| formula | symmetry | system | functional | remark | result |
|---|---|---|---|---|---|
| Ni3Zr3S | Fd-3m | (311) surface plane | ML-r2SCAN+rVV10 | - | surface energy γ 2.0 J m⁻² |
| Ga0.65Zn0.25In0.05Sn0.05Ox glass | - | - | ML-r²SCAN | a learned potential made the glass | low-frequency dielectric constant 12 |